Machine-learning estimates, not calculations

ML-HSE06 run on HfZrO4 in Pc, C_Zr-Ca_Hf complex, an ordered alloy (remark: shallow levels aren't counted) finished: thermodynamic 0/-2 level above the valence band = 1.56 eV